Machine-learning estimates, not calculations

| Crystal | Symmetry | System | Theory | Remark | (+/-) charge transition level above the VBM [eV] |
|---|---|---|---|---|---|
| 4H-SiC | P63mc | F_C-Zn_Si pair | surrogate HSE | shallow levels aren't counted | 1.96 |